| Compound | Symmetry | Case | Functional | Remark | Result |
|---|---|---|---|---|---|
| melt-quenched amorphous Si25.9Sc12.2O45.8N16.1 | - | - | ML-r2SCAN meta-GGA | a learned potential made the glass | formation energy -2.60 eV per atom |
| Mg2MnO4 | Pbam | (111)-oriented surface | ML-r²SCAN+U | - | E_vac − E_VBM 5.80 eV |
| amorphous Si81P15Co4 oxide | - | - | ML-r2SCAN meta-GGA | a learned potential made the glass | zero-frequency dielectric constant 4.04 |
| Hg0.1875Zn0.3125Mg0.5S/GaAs0.8125Sb0.1875 heterostructure on a (001) GaAs substrate | - | - | ML-HSE06+SOC | this method failed a lab check | Ev(first layer) - Ev(second layer) -1.97 eV |
| BeHg2MgS4 | I-42m | temperature: 300 | ML-r²SCAN+rVV10 | - | isotope-pure κph at T = 300 K, averaged over directions (BTE, r2SCAN) 1.42 W m-1 K-1 |
| P2O5 | C2/m | Si on P's site | an ML model of the study of a defect (r²SCAN+rVV10, against HSE06's band edges) | further charges may be stable | defect formation enthalpy at mid-gap EF under the growth conditions most favourable to the defect 0.38 eV |
| Mg3Ti3Mn6Fe2S14 | P-1 | - | ML-r2SCAN meta-GGA | - | predicted band gap 0.13 eV |
| Pd3Sn in contact with ZnO(000-1) | - | - | ML-r2SCAN meta-GGA | - | specific interface energy γi 1.27 J/m2 |
| Pt2Rh3 | R-3m | - | ML-r2SCAN meta-GGA | - | predicted band gap 0.00 eV |
| CaPt4Si2 | P42/mnm | (101)-oriented surface | ML-r2SCAN meta-GGA | - | surface energy per unit area 1.39 J/m2 |
| melt-quenched amorphous germanium-arsenic-antimony-sulfur (8 at.% Ge, 16 at.% As, 12 at.% Sb and 64 at.% S) | - | - | ML-r²SCAN+D3 | a learned potential made the glass | formation energy -0.16 eV per atom |
| mercury(I) oxide (Hg2O) | P3121 | - | ML-r²SCAN+rVV10 | - | bulk elastic modulus 41.0 GPa |
| Y7TlO12 | C2/c | - | ML-r2SCAN meta-GGA | - | εs 14.6 |
| a-ZrO2–crystalline BaPtC2 interface | - | - | ML-r2SCAN meta-GGA | a learned potential made the glass; this method failed a lab check | effective work function 3.75 eV |
| Ba9Fr6S35Th3Zr2 | P1 | - | ML-r²SCAN+rVV10 | - | predicted band gap 1.66 eV |
| melt-quenched amorphous Zn23.7Ga6.6Sn6.2Ta5O58.5 | - | - | ML-r²SCAN with HSE06's shift | a learned potential made the glass; this method failed a lab check | predicted E_Tauc 3.09 eV |